# Estimates from a network trained on simulations for real and hypothetical materials (not calculations)

formula & theory & remark & change in threshold voltage [V] \\
\hline
amorphous SiO$_{2}$/HfO$_{2}$ with a dipole layer of Ge oxide (3.6×10¹⁴ cations/cm²) & ML-r2SCAN & a learned potential made the glass; this method failed a lab check; the HfO2 is largely crystalline & -0.060 \\
amorphous SiO$_{2}$/HfO$_{2}$ with a dipole layer of Sn oxide & ML-r2SCAN & a learned potential made the glass; this method failed a lab check; the HfO2 is largely crystalline & -0.016 \\
(Dy,V)O$_{x}$-inserted amorphous SiO$_{2}$/HfO$_{2}$ at a cation dose of 3.6×10¹⁴ cm⁻² (50% Dy, 50% V) & ML-r2SCAN & a learned potential made the glass; this method failed a lab check; the HfO2 is largely crystalline & -0.222 \\
amorphous SiO$_{2}$–HfO$_{2}$ dielectric stack incorporating a layer of Zr–V–O with cation fractions of 75% Zr and 25% V & ML-r2SCAN & a learned potential made the glass; this method failed a lab check; the HfO2 is largely crystalline & -0.144 \\
amorphous SiO$_{2}$–HfO$_{2}$ dielectric stack incorporating a layer of La–Al–O with cation fractions of 75% La and 25% Al & ML-r2SCAN & a learned potential made the glass; this method failed a lab check; the HfO2 is largely crystalline & -0.507 \\
(V,Ce)O$_{x}$-inserted amorphous SiO$_{2}$/HfO$_{2}$ at a cation dose of 10.9×10¹⁴ cm⁻² (50% V, 50% Ce) & ML-r2SCAN & a learned potential made the glass; this method failed a lab check; the HfO2 is largely crystalline & -0.427 \\
amorphous SiO2/HfO2 with an oxide layer of 75% Nd and 25% Ta & ML-r2SCAN & a learned potential made the glass; this method failed a lab check; the HfO2 is largely crystalline & -0.426 \\
amorphous SiO2/HfO2 with an oxide layer of 50% Bi and 50% Ra & ML-r2SCAN & a learned potential made the glass; this method failed a lab check; the HfO2 is largely crystalline & -1.177 \\